Predictions of a model fitted to DFT for real and hypothetical materials (not simulated directly).

| crystal | symmetry | case | functional | remark | result |
|---|---|---|---|---|---|
| Y₀.₆Si₀.₄O₁.₇/GaN | - | - | ML-r²SCAN with hybrid band edges | a learned potential made the glass; this method failed a lab check | CBO (Y₀.₆Si₀.₄O₁.₇ relative to GaN) 2.50 eV |
| CaB₄O₇ | #62 | - | ML-DD-r²SCANH | - | predicted bandgap energy 10.94 eV |
| TiN(100)/NaErS₂(10-14) | - | - | ML-r²SCAN+rVV10 | this method failed a lab check | separation work 0.77 J/m2 |
| WCrMg₂S₆ | #1 | - | ML-r²SCAN+U | - | hole mass 1.97 m_0 |
| Ag(111) contact to ML GeS | - | - | ML-r²SCAN+rVV10 | - | energy per unit area to separate the interface into unrelaxed slabs 0.81 J/m2 |
| ScTaO4 | P2/c | (010) surface, from the bulk band edges | ML-DFT (r2SCAN) | - | VBM depth below vacuum 7.38 eV |
| In₂AuNi₁₂V (114) | #123 | - | ML-DFT (r2SCAN) | - | vacuum work function 4.82 eV |
| TiN(100) on BaMoO₄(112), lattice match 2 | - | - | ML-r²SCAN+rVV10 with HSE06 band edges | this method failed a lab check | electron barrier height 0.53 eV |
| Pt(100) on CeO₂(110) | - | - | ML-r²SCAN+rVV10 with HSE06 band edges | this method failed a lab check | electron barrier height 0.84 eV |
| Fm-3m AgBr(100) on F-43m CdS(100) | - | - | ML-r²SCAN+rVV10 | this method failed a lab check | separation work 0.78 J/m2 |
| melt-quenched amorphous Y₂₆.₄Ge₁₃.₆O₄₆.₉N₁₃.₂ | - | - | ML-DFT (r2SCAN) | a learned potential made the glass | formation energy -2.73 eV per atom |
| Ag₂Zr₆Tb₂Ba₁₁S₂₇ | #63 | - | ML-r²SCAN and r²SCAN+rVV10 | - | total (electronic + ionic) dielectric constant 26.6 |
| cubic GeTe(110)/KErS₂(0001) | - | - | ML-r²SCAN+rVV10 | this method failed a lab check | separation work 0.30 J/m2 |
| CaSr₂P₂ | #62 | O at the P position (O_P) | ML-DD-RSH-CAM | further charges may be stable | acceptor ionization energy (−1/0) 1.95 eV |
| glassy 26Al2O3·42.5HfO2·20.5La2O3·11Y2O3 | - | - | ML-r²SCAN+rVV10 | a learned potential made the glass | tensile modulus 114 GPa |
| NiMgSc₃ | #11 | - | ML-DFT (r2SCAN) | - | predicted bandgap energy 0.00 eV |
| SnZnF₆ | #225 | - | ML-DFT (r2SCAN) | - | total (electronic + ionic) dielectric constant 5.70 |
| LuPS₄ homobilayer | - | - | ML-r²SCAN+rVV10 | this method failed a lab check | interfacial work of separation 0.228 J/m2 |
| melt-quenched amorphous Si₂₂.₄La₁₃.₁O₆₄.₅ | - | - | ML-DFT (r2SCAN) | a learned potential made the glass | formation energy -3.24 eV per atom |
| GeTe | #160 | Al at the Ge position (Al_Ge) | ML-r²SCAN+rVV10 with HSE06 band edges | further charges may be stable | acceptor ionization energy (−1/0) 0.27 eV |
| Y6Nb3C8 | P-31m | - | ML-DFT (r2SCAN) | - | shear modulus 100 GPa |
| melt-quenched amorphous Hf₁₃.₃Zr₁₁.₉Al₆.₆Y₃.₁O₆₅ | - | - | ML-DFT (r2SCAN) | a learned potential made the glass | dielectric constant κ (static) 19.0 |
| Ni₃Co₅B₄ | #38 | - | ML-DFT (r2SCAN) | - | average linear thermal expansion coefficient at room temperature 9.7 ppm/K |
| Au₃PdY₂ | #25 | - | ML-DFT (r2SCAN) | - | room-temperature resistivity 23.5 μΩ cm |